(010)-oriented orthorhombic MgAl$_2$TiN$_4$ surface (space group Pmn2$_1$) by ML-r²SCAN+rVV10 -> E$_{vac}$ − E$_{VBM}$ 5.33 eV